| compound | symmetry | case | method | remark | result |
|---|---|---|---|---|---|
| Ti6MnNbPt5Rh4 | Cmmm, No. 65 | - | ML-r2SCAN | - | modulus of rigidity (G) 82 GPa |
| a-SmO0.91P0.39/ML MoSe2 insulator-semiconductor interface | - | - | ML-r2SCAN with hybrid band edges | a learned potential made the glass; this method failed a lab check; 4f levels left out | electron barrier height 2.14 eV |
| VPt2 on a Ga2AsSb(001) substrate | - | - | ML-r2SCAN | - | interfacial energy γ 0.60 J/m² |
| GeSe2 (germanium(IV) selenide) | C2/m, No. 12 | (110) facet, from the bulk band edges | ML-r2SCAN+rVV10 | - | ionization potential (IP) 5.81 eV |
| junction between Sr0.5Pb0.5Sn0.75Ti0.25O3 and PbHf0.5Ti0.5O3 grown on Sr0.5Pb0.5Sn0.75Ti0.25O3(001) | - | - | an ML model of a dielectric-dependent hybrid with spin–orbit coupling | this method failed a lab check | band offset VBM(Sr0.5Pb0.5Sn0.75Ti0.25O3) − VBM(PbHf0.5Ti0.5O3) -0.31 eV |
| Fe-B-Ni glass (21 at.% B and 7 at.% Ni, balance Fe) | - | - | ML-r2SCAN | a learned potential made the glass | formation energy 0.02 eV per atom |
| V4Cr12Si15Mo2 | Fmmm | Cr and Mo on each other's sites, charge: 0 | ML-r2SCAN | - | formation energy of a pair of neighbouring anti-site defects 0.00 eV |
| Nb(110) on top of MgB7(010) | - | - | ML-r2SCAN+rVV10 | this method failed a lab check | work of separation 3.03 J/m² |
| P63/mcm Ta5N6(10-12) on R-3m Bi(01-12) | - | - | ML-r2SCAN+rVV10 | this method failed a lab check | work of separation 1.50 J/m² |
| SrBa2O3 | Cmc21 | - | ML-HSE06 | - | estimated band gap 3.65 eV |
| Cu6GaC2 (copper gallium carbide) | Immm, No. 71 | (011) facet | ML-r2SCAN+rVV10 | - | surface energy σ 1.40 J/m² |
| a-Y2Hf2O7/4H-SiC insulator-semiconductor interface | - | - | ML-r2SCAN with hybrid band edges | a learned potential made the glass; this method failed a lab check | electron barrier height 0.47 eV |
| YB12 on a Si(111) substrate, with segregated Ti | - | - | ML-r2SCAN | - | interfacial energy γ 0.63 J/m² |
| CaLiVO4 (calcium lithium vanadium oxide) | R-3, No. 148 | (10-11) facet, from the bulk band edges | ML-r2SCAN | - | ionization potential (IP) 6.33 eV |
| junction between GaN and Mg0.1875Zn0.8125O grown on ZnO(0001) | - | - | ML-HSE06 with spin–orbit coupling | this method failed a lab check | band offset CBM(Mg0.1875Zn0.8125O) − CBM(GaN) -0.07 eV |
| β-Al0.25In0.25Ga1.5O3/β-Al0.75Ga1.25O3 on β-AlGaO3(−201) | - | - | an ML model of a dielectric-dependent hybrid with spin–orbit coupling | this method failed a lab check | band offset VBM(β-Al0.25In0.25Ga1.5O3) − VBM(β-Al0.75Ga1.25O3) 0.31 eV |